Estimates for ideal, clean interfaces

pyrite-type PdAs2 (111) on a bcc Cs (111) substrate was studied in ML-predicted r²SCAN+rVV10, where its work of separation equals 1.26 J/m².
Pm-3m HfRu(110) on P63/mmc Ta2GaC(0001) was studied in ML-predicted r²SCAN+rVV10, where its work of separation equals 4.79 J/m².